1. cubic Tl₃SbSe₃ in No. 198, (310) surface plane: ML-r²SCAN+rVV10 ionization energy 4.77 eV